Crystal	Space group	System	Method	Result
InGa2GeSe3	R-3m	-	ML-r²SCAN+rVV10	cohesive energy with spin-orbit coupling 3.44 eV/atom
orthorhombic In6 V2 Zr3	Pmmn	-	ML-r²SCAN	largest spin moment within a sphere 2.15 μB
Al4GeSb2Se	I-42m	at 300 K	ML-r²SCAN+rVV10	lattice thermal conductivity 23.5 W/(m K)
triclinic In1 Mn2 N1 Th1	P-1	-	ML-r²SCAN	plasmonic quality −ε1/ε2 at 633 nm 0.04